Approximate values from a learned model for real and hypothetical materials (not simulated directly).

When monolayer phosphorene on Zn(0001) is calculated with ML-r2SCAN+rVV10 with HSE06 band edges (remark: this method failed a lab check), the electron injection barrier is 0.35 eV.

When Nb (110)/Zr-terminated SrZrO3 (101) (orthorhombic perovskite structure) is calculated with ML-r2SCAN+rVV10 with HSE06 band edges, the electron injection barrier is 1.36 eV.